Surrogate-model predictions for materials that may not exist (not first-principles results)

- In$_{0.3125}$Ga$_{0.6875}$As$_{0.75}$P$_{0.25}$/Al$_{0.75}$In$_{0.25}$As grown on In$_{0.875}$Al$_{0.125}$As(001): ML-HSE06 + spin-orbit coupling (remark: this method failed a lab check) conduction band discontinuity ΔE$_{c}$ (positive if higher in In$_{0.25}$Al$_{0.75}$As) 0.71 eV
- InSc$_{3}$O in Imma: ML-DFT-r2SCAN ħω_p 2.31 eV
- Ca3Ta2O8 in I41/a: ML-DFT-r2SCAN elastic shear modulus 54 GPa
- Sr$_{2}$SiC$_{2}$ in P6$_{3}$cm, (11$\bar{2}$0)-oriented surface: ML-DFT-r2SCAN ionization potential (IP) 2.07 eV